Surrogate-model predictions for possibly hypothetical materials (not simulated directly):

Formula; Theory; Remark; E_form [eV atom⁻¹]
amorphous HfO₂-Y₂O₃ (molar ratio 74.2:25.8); ML-r2SCAN+rVV10; a learned potential made the glass; -3.77
amorphous Ti52Hf34Si14 oxide; ML-r2SCAN+rVV10; a learned potential made the glass; -3.39
amorphous H41Si23N26O10 at 2.432 g/cm³; ML-r2SCAN+rVV10; a learned potential made the glass; -0.90
amorphous Si69Ge31 oxide; ML-r2SCAN+rVV10; a learned potential made the glass; -2.58
amorphous Lu79Ge21 oxide; ML-r2SCAN+rVV10; a learned potential made the glass; -3.28
amorphous Al79Ti21 oxide; ML-r2SCAN+rVV10; a learned potential made the glass; -3.25
amorphous Hf₀.₇La₀.₂₃Si₀.₀₇O₀.₉₄N₀.₆₃; ML-r2SCAN+rVV10; a learned potential made the glass; -2.86
amorphous Bi₂O₃-GeO₂-La₂O₃ (molar ratio 47.7:43.8:8.6); ML-r2SCAN+rVV10; a learned potential made the glass; -1.72
amorphous Si₀.₇N₀.₃ (2.422 g/cc); ML-r2SCAN+rVV10; a learned potential made the glass; -0.36
Ca₇₈C₂₂ glass (2.569 g/cc); ML-r2SCAN+rVV10; a learned potential made the glass; 0.10
Co₄₅B₂₁Si₁₇Cr₁₇ glass; ML-r²SCAN; a learned potential made the glass; -0.06
amorphous Si64Lu19B17 oxide; ML-r2SCAN+rVV10; a learned potential made the glass; -3.02
amorphous SiO₂-Nb₂O₅-La₂O₃-Ta₂O₅ (molar ratio 63:18.5:13:5.5); ML-r2SCAN+rVV10; a learned potential made the glass; -3.10
amorphous HfO₂-ZrO₂-La₂O₃-Y₂O₃ (molar ratio 39:39:16.5:5.5); ML-r2SCAN+rVV10; a learned potential made the glass; -3.75
amorphous ZnO-Al₂O₃-GeO₂ (molar ratio 71.8:10.5:17.7); ML-r2SCAN+rVV10; a learned potential made the glass; -1.95
amorphous Si₅₆Nb₄₄ (1.830 g/cc); ML-r2SCAN+rVV10; a learned potential made the glass; -0.12